According to ML-DFT (r2SCAN), Rb2GdTlO4 (P-3m1) has an ab-plane effective electron mass of 0.4 m_0.
According to ML-DFT (r2SCAN), SbBO4 (I41/amd) has an ab-plane effective electron mass of 0.4 m_0.
According to ML-DFT (r2SCAN), NdAcV2O8 (I-4m2) has an ab-plane effective electron mass of 1.4 m_0.
According to ML-DFT (r2SCAN), Y4Ti3O12 (I4/mmm) has an ab-plane effective electron mass of 0.7 m_0.
At the ML-r2SCAN+rVV10 level, Ca4Ta6O19 (P31m) shows an ab-plane effective electron mass of 1.1 m_0.
At the ML-r2SCAN+U+rVV10 level, Rb2NaCrCl6 (P-3m1) shows an ab-plane effective electron mass of 2.8 m_0.
At the ML-r2SCAN+rVV10 level, RaSr2As2 (P-3m1) shows an ab-plane effective electron mass of 0.4 m_0.
According to ML-DFT (r2SCAN), LaBi2O4Cl (P4/mmm) has an ab-plane effective electron mass of 0.24 m_0.
At the ML-r2SCAN+U level, NiZr(PO4)2 (R3) shows an ab-plane effective electron mass of 19 m_0.
At the ML-DFT (r2SCAN) level, SrMg4O5 (I4/m) shows an ab-plane effective electron mass of 0.4 m_0.
At the ML-DFT (r2SCAN) level, LiCs2PaF8 (I-4m2) shows an ab-plane effective electron mass of 47 m_0.
At the ML-r2SCAN+rVV10 level, Cs2ThI2F4 (I4/mmm) shows an ab-plane effective electron mass of 8 m_0.
According to ML-r2SCAN+U, K4Pt3F12 (I4_1/amd) has an ab-plane effective electron mass of 5 m_0.
According to ML-r2SCAN+rVV10, Mg2ScSbO6 (R3) has an ab-plane effective electron mass of 0.6 m_0.
At the ML-r2SCAN+rVV10 level, Ag2TcBr4Cl2 (I4/mmm) shows an ab-plane effective electron mass of 2.6 m_0.
According to ML-r2SCAN+U, TiAlTa2O6 (R3) has an ab-plane effective electron mass of 8 m_0.
At the ML-DFT (r2SCAN) level, Cs2RuWO6 (I4/mmm) shows an ab-plane effective electron mass of 4 m_0.
According to ML-r2SCAN+rVV10, KTlLi2Te2 (P-3m1) has an ab-plane effective electron mass of 0.3 m_0.
At the ML-DFT (r2SCAN) level, K2Sc2As2O7 (P-3m1) shows an ab-plane effective electron mass of 1.0 m_0.
At the ML-r2SCAN+U level, ZnCoFeF6 (P4_2nm) shows an ab-plane effective electron mass of 0.8 m_0.
According to ML-DFT (r2SCAN), CdBe3Te4 (I-42m) has an ab-plane effective electron mass of 0.4 m_0.
At the ML-DFT (r2SCAN) level, CsAg2OsO4 (I-4m2) shows an ab-plane effective electron mass of 1.5 m_0.
At the ML-r2SCAN+U level, NaMnVCl6 (P-31c) shows an ab-plane effective electron mass of 5 m_0.
At the ML-DFT (r2SCAN) level, Sc3Mg2Nb3O14 (R-3m) shows an ab-plane effective electron mass of 1.1 m_0.
At the ML-DFT (r2SCAN) level, ordered Mg2Sn0.5Si0.5 (P4/mmm) shows an ab-plane effective electron mass of 0.24 m_0.
According to ML-DFT (r2SCAN), NaBaNb2O6F (I-4m2) has an ab-plane effective electron mass of 0.4 m_0.
According to ML-DFT (r2SCAN), Sr6Nd2Ti4O17 (P63/mmc) has an ab-plane effective electron mass of 1.7 m_0.
According to ML-DFT (r2SCAN), ordered BeTe0.5S0.5 (R-3) has an ab-plane effective electron mass of 0.4 m_0.
At the ML-DFT (r2SCAN) level, BaPtS3 (P6_3/mmc) shows an ab-plane effective electron mass of 0.6 m_0.
At the ML-r2SCAN+rVV10 level, Ca5Co2Sn3Te10 (R-3m) shows an ab-plane effective electron mass of 1.8 m_0.
According to ML-r2SCAN+U, BaCaPbTiO6 (P4mm) has an ab-plane effective electron mass of 0.4 m_0.
At the ML-DFT (r2SCAN) level, BaBi4Sn4O15 (I4/mmm) shows an ab-plane effective electron mass of 0.4 m_0.